In place of calculations or measurements, all entries below give a machine-learned model's estimate of what the named method would yield. Some random noise has been added.

Going by surrogate r2SCAN, the interfacial segregation energy for a substitutional P atom at the interface that Si(001) forms with Ga (remark: an idealized interface) should be -1.43 eV.
In the case of Pt(001) in contact with IrO2(100) (rutile structure) across an interface containing N at a coverage of 0.82 ML (remark: this method has passed no lab check, and failed one on pairs that react), the interfacial work of separation (both surfaces relaxed, impurity retained by the one that binds it more strongly) from surrogate r2SCAN+rVV10 is 0.6 J/m2.
The surrogate HSE06 association energy (energy released on pairing, with all species neutral) for the Cu interstitial next to the Au interstitial in anatase TiO2 is about 1.9 eV.
The short answer is that the surrogate r2SCAN+rVV10 work of separation after relaxation for Ru(0001)/B-ended aluminium diboride-type HfB2(0001) with a sheet density of 1.3e15 B atoms per cm² between film and substrate (remark: this method has passed no lab check, and failed one on pairs that react) is 4.4 J/m².
